Machine-learning estimates, not calculations

When C on O's site next to Hf on Mg's site in MgO (space group Fm-3m) is calculated with ML-estimated hybrid DFT (HSE06) (remark: shallow levels aren't counted), the transition level above valence band (+6/+5) is 0.89 eV.

When a substitutional sodium impurity at the gallium site paired with an oxygen interstitial in beta-Ga$_2$O$_3$ (space group C2/m, no. 12) is calculated with ML-predicted hybrid DFT (HSE06) (remark: shallow levels aren't counted), the transition level above valence band (+2/+1) is 0.61 eV.

We ran ML-estimated hybrid DFT (HSE06) on a substitutional rhenium impurity at the aluminum site paired with the chromium interstitial in w-AlN and found that its binding energy (positive if they attract) (Re_Al(-1) + Cr_i(0) → Re_Al–Cr_i(-1)) is 1.54 eV.

When a substitutional silver impurity at the carbon site paired with a substitutional scandium impurity at the silicon site in 4H-SiC (space group P6$_3$mc, no. 186) is calculated with ML-hybrid DFT (HSE06) (remark: shallow levels aren't counted), the transition level above valence band (-1/-2) is 1.99 eV.

When a substitutional scandium impurity at the boron site paired with a substitutional strontium impurity at the boron site in zinc blende BAs is calculated with ML-estimated hybrid DFT (HSE06), the binding energy (positive if they attract) (Fermi level at the conduction band's bottom) is 0.15 eV.

When the lithium interstitial paired with the vanadium interstitial in polar orthorhombic HfO$_2$ (space group Pca2$_1$, no. 29) is calculated with ML-hybrid DFT (HSE06) (remark: shallow levels aren't counted), the transition level above valence band (-1/-2) is 5.54 eV.

We ran ML-estimated hybrid DFT (HSE06) on a substitutional fluorine impurity at the oxygen site paired with a substitutional zirconium impurity at the lanthanum site in hexagonal La$_2$O$_3$ and found that its binding energy (positive if they attract) (F_O(-1) + Zr_La(-1) → F_O–Zr_La(-2)) is 0.32 eV.

When nickel interstitial migration in GaP (space group F-43m, no. 216) (zinc-blende, +2 charge state) is calculated with estimated DFT (r2SCAN), the migration barrier is 0.91 eV.

We ran surrogate hybrid DFT (HSE06) on C on Al's site next to Fe on Al's site in alpha-Al2O3 (space group R-3c) and found that its binding energy (positive if they attract) (C_Al(+1) + Fe_Al(0) → C_Al–Fe_Al(+1)) is 0.54 eV.

We ran ML-estimated hybrid DFT (HSE06) on a substitutional silicon impurity at the gallium site paired with the lithium interstitial in wurtzite GaN (space group P6$_3$mc, no. 186) and found that its binding energy (positive if they attract) (Si_Ga(+1) + Li_i(+1) → Si_Ga–Li_i(+2)) is -0.5 eV.

When a substitutional sodium impurity at the germanium site paired with a substitutional sodium impurity at the germanium site in alpha-quartz GeO$_2$ (space group P3$_1$21, no. 152) is calculated with surrogate hybrid DFT (HSE06) (remark: shallow levels aren't counted), the transition level above valence band (-1/-2) is 2.49 eV.

When the carbon interstitial paired with the fluorine interstitial in α-SnO is calculated with ML-estimated hybrid DFT (HSE06), the binding energy (positive if they attract) (between neutral defects) is 1.27 eV.